ML-r²SCAN+rVV10 and r²SCAN gives CsKFe4Se3S3 (Pca21) a longitudinal g_max of 25 mV m/N.
ML-DFT (r2SCAN) gives Li2Ga2GeS6 (Cc, no. 9) a longitudinal g_max of 65 mV m/N.
ML-DFT (r2SCAN) gives LaScSiCO7 (P1, no. 1) a longitudinal g_max of 75 mV m/N.
ML-DFT (r2SCAN) gives ordered CdTe0.5Se0.5 (I-42d, no. 122) a longitudinal g_max of 38 mV m/N.
ML-r²SCAN+rVV10 and r²SCAN predicts that SrBaMgSbP (Cmc21) has a longitudinal g_max of 95 mV m/N.
ML-r²SCAN+rVV10 and r²SCAN gives Na4SeO3 (Pm, no. 6) a longitudinal g_max of 100 mV m/N.
ML-r²SCAN+U and HSE06 predicts that Sb3Mn7O14 (Cc) has a longitudinal g_max of 34 mV m/N.
ML-DFT (r2SCAN) predicts that LiZnBe3F9 (P-6c2) has a longitudinal g_max of 22 mV m/N.
ML-r²SCAN+rVV10 and r²SCAN gives C2H2ZnO4 (P4_32_12, no. 96) a longitudinal g_max of 29 mV m/N.
ML-DFT (r2SCAN) predicts that AgNbB2O6 (Pmn2_1, no. 31) has a longitudinal g_max of 80 mV m/N.
ML-DFT (r2SCAN) gives ScNbSi2O8 (I-4m2, no. 119) a longitudinal g_max of 14 mV m/N.
ML-DFT (r2SCAN) gives AlGeAs (R3m, no. 160) a longitudinal g_max of 9 mV m/N.
ML-r²SCAN and PBEsol+U gives AgInSiSe4 (I-4, no. 82) a longitudinal g_max of 58 mV m/N.
ML-r²SCAN+rVV10 and r²SCAN predicts that ZnAl2SiP4 (I-42m) has a longitudinal g_max of 2 mV m/N.
ML-r²SCAN+rVV10 and r²SCAN predicts that BaAs (P-62m) has a longitudinal g_max of 22 mV m/N.
ML-DFT (r2SCAN) gives ordered Mg0.5Cd0.5Se (P3m1, no. 156) a longitudinal g_max of 108 mV m/N.
ML-r²SCAN+rVV10 and r²SCAN predicts that KIn3Sb2S2 (P-4m2) has a longitudinal g_max of 42 mV m/N.
ML-DFT (r2SCAN) predicts that Li4Al3Si3O12Br (P-43n, no. 218) has a longitudinal g_max of 54 mV m/N.
ML-r²SCAN+rVV10 and r²SCAN predicts that GeTe2 (P1, no. 1) has a longitudinal g_max of 139 mV m/N.
ML-DFT (r2SCAN) gives ordered Mg0.5Hg0.5Te (R3m, no. 160) a longitudinal g_max of 35 mV m/N.
ML-r²SCAN+rVV10 and r²SCAN predicts that Zn5Al2Te8 (I-4m2, no. 119) has a longitudinal g_max of 6 mV m/N.
ML-r²SCAN+rVV10 and r²SCAN gives ordered Hg0.2Cd0.8Se (R3m, no. 160) a longitudinal g_max of 65 mV m/N.
ML-DFT (r2SCAN) gives Bi2OSe2 (Cmc2_1, no. 36) a longitudinal g_max of 102 mV m/N.
ML-DFT (r2SCAN) gives AlNb3(PO4)6 (R3, no. 146) a longitudinal g_max of 16 mV m/N.